Machine-learned estimates follow: all values approximate what the named method would give, and none is a calculation or measurement. Some random noise has been added.

With the ML-predicted r2SCAN functional, the relaxed work of separation (cost per unit area of detaching the film, with the impurity on the more favourable face) for Ru(0001) on C-terminated ζ-Fe2N-structured W₂C(110) with 7.5e14 F atoms per square centimetre where the two meet (remark: not checked against measurements) works out to 0.42 J/m².
In this work, the interstitial binding energy (relative to the existing neutral cluster and a distant neutral interstitial, positive if bound) for the dopant-decorated vacancy Be3V in diamond cubic Si (Fd-3m) with an extra O atom between lattice sites attached at the ML-predicted HSE06 level is 2.8 eV.
If ML-predicted r2SCAN is used for an interface between Hf and Si(110) containing a single B atom replacing Si (remark: an idealized interface), the resulting bulk-to-interface transfer energy (dopant energy at the best interface site minus that in the semiconductor) is -1.7 eV.
Note on Pt(001) bonded to TiSi₂(001) (C54 type) with 2.6 atoms of Si per square nanometre in between (remark: this method has passed no lab check, and failed one on pairs that react): work of separation (relaxed separated slabs minus the joined interface, per unit area, with the impurity on its preferred side) with ML-predicted r²SCAN+rVV10 is 4.6 J/m².
According to ML-predicted HSE06, the binding energy (positive if they attract) (between neutral defects) for the (S_Ge–Co_i) defect complex in zinc-blende Si0.5Ge0.5 (F-43m, no. 216, an ordered alloy) equals 1.4 eV.
For N$_{Ge}$–Hf$_{i}$ in Ge, the ML-predicted HSE06 binding energy (neutral pair from neutral constituents, positive means attraction) is 2.9 eV.
Next is Li_Ge-H_i in α-Ge, where ML-predicted HSE06 puts the E_bind (neutral defects, positive = bound) at 2.0 eV.
For reference, the ML-predicted HSE06 pairing energy (energy released on pairing) for neutral defects for a Sc–vacancy defect pair (Sc_Zr–V_Si) in zircon (ZrSiO4) is -0.3 eV.
With exchange and correlation described by ML-predicted HSE06, the complex binding energy for neutral pair from neutral constituents (positive if bound) for W_Ge-Taᵢ in diamond-cubic Ge (Fd3̄m) is about 2.4 eV.
For the work of adhesion (energy per area to part the interface into relaxed surfaces, leaving the impurity where the energy is lower) for Pd(111) on wolframite-structured ZnWO₄(010) with an amount of Cl equivalent to 0.30 ML trapped beneath the film (remark: this method failed a lab check: a work of adhesion's change between two substrates), the ML-predicted r²SCAN+rVV10 value is 0.4 J/m².
Within ML-predicted HSE06, the sequential binding energy (energy with which the preformed neutral cluster holds one further neutral interstitial) for the defect in diamond-cubic Ge (Fd-3m) made by adding one Zr atom in an interstitial position to the vacancy-dopant cluster Se2V comes to 2.8 eV.
Question: For TiAl(101)/orthorhombic perovskite-structured CaZrO₃(001) with 0.86 ML of B between film and substrate (remark: not checked against measurements), what is the interfacial work of separation (both surfaces relaxed, impurity retained by the one that binds it more strongly) in ML-predicted r2SCAN? Answer: about 1.42 J/m².
For an interstitial Pt atom at the Gd₅Si₃ (relaxed from COD 1533596)/Si(111) interface (remark: an idealized interface), the ML-predicted r2SCAN segregation energy (final minus initial energy as the dopant leaves the semiconductor interior for the best interface site) is -3.5 eV.
For an overlayer of Pt(001) on ZrO₂(001) (tetragonal zirconia type) with 1.2e15 Mg atoms per square centimetre at the buried interface (remark: this method failed a lab check: a work of adhesion's change between two substrates), we find the ML-predicted r²SCAN+rVV10 relaxed work of separation (impurity left on the energetically preferred surface) to be about 1.8 J/m².
In this work, the interfacial segregation energy for the F interstitial placed at the WGe₂ (MoSi2 type)-on-Si(110) interface (remark: an idealized interface) at the ML-predicted r2SCAN level is -1.40 eV.
Note that the ML-predicted HSE06 binding energy (positive if they attract) (between neutral defects) for a vacancy of O next to B on Hf's site in HfO2 (Pca21) is about 3.6 eV.
When lithium at an interstitial site next to nickel at an interstitial site (Li<sub>i</sub>–Ni<sub>i</sub>) in zincblende SiC is treated with ML-predicted HSE06, the binding energy of the complex for neutral pair from neutral constituents (energy cost of separating the pair) is 1.0 eV.
Next is the Nb(110)-on-anti-CdI2-structured Ta₂C(011̄1) interface carrying Cr at an areal density of 6.9 nm^-2 (remark: not checked against measurements), where ML-predicted r2SCAN puts the relaxed separation energy per unit area at 4.29 J/m².
